# Output of a DFT surrogate for possibly hypothetical materials

## amorphous Al47Lu32Nb21 oxide
ML-r²SCAN with HSE06's shift results
remark: a learned potential made the glass; this method failed a lab check
estimated optical band gap (Tauc): 4.53 eV

## InSc3Se6 (C2/c)
ML-DFT (r2SCAN) results
r2SCAN-BTE orientationally averaged lattice thermal conductivity at room temperature in the isotopically pure limit: 1.56 W m⁻¹ K⁻¹

## Sr₂NbN₃ (C2/c), vacancy on the Sr sublattice (V_Sr), in the growth that favours it most
ML-r²SCAN with HSE06 band edges results
remark: further charges may be stable
formation energy (EF = Eg/2): 2.52 eV

## Rb5PaSe5 (C2/m), (001) surface
ML-r²SCAN+rVV10 results
valence band maximum below the vacuum level: 2.97 eV

## Pm-3m BaZrO3(100) on P-43m Cu3TaS4(100)
ML-r²SCAN+rVV10 results
remark: this method failed a lab check
ideal work of separation: 1.10 J/m^2

## amorphous Si96Ti4 oxide
ML-DFT (r2SCAN) results
remark: a learned potential made the glass
form. energy: -2.92 eV atom⁻¹

## Sc₃Sb₂ (P4/nmm)
ML-DFT (r2SCAN) results
elastic shear modulus: 42.6 GPa

## Mg0.25Zn0.75O/Al0.125Ga0.875N on Al0.1875Ga0.8125N(10−10)
ML-HSE06 + SOC results
remark: this method failed a lab check
electron barrier from Mg₀.₂₅Zn₀.₇₅O into Al₀.₁₂₅Ga₀.₈₇₅N: 0.18 eV

## S in Au at 750 K
ML-DFT (r2SCAN) results
segregation free energy at grain boundaries (ΔF_seg): -0.65 eV

## Zr2S (Pnnm)
ML-hybrid DFT (HSE06) results
estimated E_gap: 0.00 eV

## Ca3Si2P4 (P21/c), Si vacancy, in the growth that favours it most
ML-r²SCAN with HSE06 band edges results
remark: further charges may be stable
formation energy (EF = Eg/2): 1.84 eV

## ML HfSe₂/Ni(111) interface
ML-r²SCAN+rVV10 results
ideal work of separation (unrelaxed): 1.13 J/m^2

## (010) AlTaWO₇ surface (P2₁/c)
an ML model of the study of adsorption in HSE06 (starting from r²SCAN's structures) results
ΔE_ads(CO) at the HSE06 level: -0.54 eV

## melt-quenched amorphous Li₀.₆₇Hf₀.₂B₀.₁₃O₀.₉₃
ML-r²SCAN with HSE06's shift results
remark: a learned potential made the glass; this method failed a lab check
estimated optical band gap (Tauc): 5.69 eV

## amorphous Co0.5Si0.5O0.7N0.7 on GaN
ML-r²SCAN with hybrid band edges results
remark: a learned potential made the glass; this method failed a lab check
electron injection barrier: 1.63 eV

## K₅La₃AlH₂F₁₅ (Cmmm)
ML-hybrid DFT (HSE06) results
estimated E_gap: 6.54 eV